Estimates for ideal, clean interfaces

{"compound": "cubic Cu3Au (100)/cubic InP (100)", "method": "surrogate r2SCAN+rVV10", "remark": "this method failed a lab check: work of separation", "work of separation W_sep [J m⁻²]": 2.6}